Estimated by a model fitted to DFT

Crystal	Symmetry	System	Functional	Migration barrier [eV]
La₂O₃	P3̄m1	vanadium interstitial migration, hexagonal, q = +1	ML-estimated r²SCAN	1.34